Rough figures, taken from calculations and perturbed at random

| crystal | symmetry | case | method | remark | result |
|---|---|---|---|---|---|
| 4H-SiC | P63mc | As on Si's site next to Cl on C's site | approximate hybrid DFT (HSE06) | - | binding energy of the complex (As(Si) (q = +1) + Cl(C) (q = +1) -> (As(Si)-Cl(C)) (q = +2), energy released on pairing) 0.62 eV |
| Si-I | - | nearest-neighbor N(Si)–Al(Si) pair | approximate hybrid DFT (HSE06) | - | binding energy of the complex (Al(Si) (q = -1) + N(Si) (q = 0) -> (Al(Si)-N(Si)) (q = -1), energy released on pairing) 1.14 eV |
| monoclinic HfO2 | P21/c | Al on Hf's site next to S on O's site | approximate hybrid DFT (HSE06) | a level of Al_Hf–S_O may be missing | binding energy of the complex (Al(Hf) (q = -1) + S(O) (q = +4) -> (Al(Hf)-S(O)) (q = +3), energy released on pairing) 4.27 eV |
| monoclinic ZrO2 | #14 | migration of the Au interstitial, q = -1 | approximate DFT (r2SCAN) | The r2SCAN search in 96 sites also met a path whose top is at only about 1.3 eV | E_m in the (1 0 0) plane 2.3 eV |
| alpha-quartz SiO2 | - | S(O) | approximate hybrid DFT (HSE06) | S_O(+2) may not be converged; the host may rearrange around S_O(+2) | double donor level (2+/+) below E_c 7.81 eV |
| alpha-Al2O3 | #167 | nearest-neighbor Va(Al)–C(Al) pair | approximate hybrid DFT (HSE06) | C_Al–v_Al(-5) may not be converged; the host may rearrange around C_Al–v_Al(-7); C_Al–v_Al(-7) may not be converged | transition level (5-/7-) above E_v 7.26 eV |
| β-Ga2O3 | - | nearest-neighbor Be(Ga)–Be(Ga) pair | approximate hybrid DFT (HSE06) | the host may rearrange around Be_Ga–Be_Ga(+1) | donor ionization energy (+/0) 3.07 eV |
| c-In2O3 | - | nearest-neighbor O(i)–Mo(In) pair | approximate hybrid DFT (HSE06) | - | transition level (3+/+) above E_v 1.33 eV |
| monoclinic HfZrO4 | #7 | nearest-neighbor N(O)–La(Hf) pair, an ordered alloy | approximate hybrid DFT (HSE06) | La_Hf–N_O(+4) has rearranged away from the named sites; La_Hf–N_O(+4) may not be converged | transition level (4+/2+) above E_v 1.33 eV |
| BAs | F-43m | Pd migration by the interstitial mechanism, zinc-blende, charge 0 | approximate hybrid DFT (HSE06) | - | barrier to long-range migration in three dimensions 1.62 eV |
| cubic diamond (C) | - | nearest-neighbor Si(C)–Si(C) pair | approximate hybrid DFT (HSE06) | - | binding energy of the complex (Si(C) (q = 0) + Si(C) (q = 0) + h⁺ -> (Si(C)-Si(C)) (q = +1), energy released on pairing) -2.26 eV |
| orthorhombic Si2N2O | #36 | nearest-neighbor N(O)–N(O) pair | approximate hybrid DFT (HSE06) | - | binding energy of the complex (N(O) (q = -1) + N(O) (q = -1) -> (N(O)-N(O)) (q = -2), energy released on pairing) -0.16 eV |
| HfSiO4 | I41/amd | N on O's site next to Si on Hf's site | approximate hybrid DFT (HSE06) | - | donor level (+/0) above E_v 2.69 eV |
| zinc-blende GaAs | F-43m | Ga on As's site next to a vacancy of As | approximate hybrid DFT (HSE06) | Ga_As–v_As can rearrange into a lower defect; v_As can rearrange into a lower defect | binding energy of the complex (Ga(As) (q = 0) + Va(As) (q = +1) -> (Ga(As)-Va(As)) (q = +1), energy released on pairing) 0.67 eV |
| wurtzite GaN | P63mc | Cd on Ga's site next to Si on Ga's site | approximate hybrid DFT (HSE06) | - | binding energy of the complex (Cd(Ga) (q = 0) + Si(Ga) (q = +1) -> (Cd(Ga)-Si(Ga)) (q = +1), energy released on pairing) 0.12 eV |
| wurtzite AlN | #186 | Va(N)-mediated C(N) diffusion, q = +2 | approximate DFT (r2SCAN) | - | E_m in the (0 0 1) plane 3.56 eV |
| zinc-blende InP | - | nearest-neighbor P(In)–P(In) pair | approximate hybrid DFT (HSE06) | - | transition level (0/2-) above E_v 1.46 eV |
| β-Si3N4 | P63/m | C on Si's site next to a vacancy of N | approximate hybrid DFT (HSE06) | C_Si–v_N can rearrange into a lower defect | donor ionization energy (+/0) 2.82 eV |
| rutile TiO2 | #136 | nearest-neighbor H(i)–Al(Ti) pair | approximate hybrid DFT (HSE06) | sensitive to the host's soft mode | binding energy of the complex (Al(Ti) (q = -1) + H(i) (q = +1) -> (Al(Ti)-H(i)) (q = 0), energy released on pairing) -0.07 eV |